Estimates, from a fitted model

# ML-estimated band gap [electron-volts]; ML-estimated hardness [GPa]; ML-estimated bulk modulus [GPa]
ZnAl$_{4}$Sb$_{4}$Se 1.64, 3.7, 57
Sr$_{2}$La$_{2}$GeO$_{7}$ (space group P$\bar{4}$2$_{1}$m, tetragonal) 4.97, 7.2, 110
ZnMgF4 9.27, 3.6, 90
Br0.82Cl0.18K 7.17, 0.08, 16
Se0.27Te0.73 0.68, 0.9, 19
BiNdTeSO 0.42, 1.9, 56
In$_{2}$Sr$_{2}$Se$_{5}$ 2.17, 2.2, 41
PdNa$_{2}$C$_{4}$I$_{2}$O$_{4}$ 2.59, 1.9, 15
Mo$_{3}$Cu$_{2}$O$_{8}$ (space group P6$_{3}$mc, hexagonal) 0.69, 7.5, 170
CaGa$_{2}$Se$_{4}$O$_{16}$ 4.40, 4.6, 46
AgNiAsCS$_{5}$ 1.87, 1.8, 23
Ta$_{2}$TeO$_{6}$ 3.02, 7.6, 120
Cs4Ge3B6O17 5.51, 6.3, 54
Co2O3 1.51, 16, 240
GaSe$_{0.49}$Te$_{0.51}$ 1.66, 1.2, 33
Gd0.2Y0.8CrO3 3.12, 14, 200
Sn$_{2}$FeK$_{2}$P$_{2}$S$_{11}$ 2.01, 1.9, 23
Ce$_{2}$Cl$_{6}$O$_{19}$ 4.41, 1.7, 23
MnCaTeO$_{6}$ 2.36, 5.5, 110
Pt3(B25C4)2 2.28, 28, 220
Ag$_{3}$OCl$_{0.5}$I$_{0.5}$ 1.30, 0.9, 53
Nd2Bi2S5O13 3.39, 3.3, 56
InSeBr 2.49, 0.9, 20
Ag$_{0.5}$GePb$_{1.45}$Zn$_{0.3}$S$_{4}$ 1.88, 1.6, 38
La$_{0.99}$Nd$_{0.01}$H$_{0.92}$I$_{2}$ 4.03, 1.4, 26
Be3P2 1.56, 9, 100
BiAs$_{0.6}$P$_{2.4}$Pb$_{3}$O$_{12}$ 3.64, 2.8, 64
La$_{3}$AsSe$_{5}$Br$_{2}$ 2.04, 1.9, 42
Co$_{2}$CsBF$_{2}$O$_{3}$ 3.66, 5.2, 44
Tb$_{2}$CaSe$_{4}$ 2.15, 2.6, 59
CsGeF$_{3}$ 5.20, 1.3, 13
SnF$_{3}$ 4.49, 2.4, 37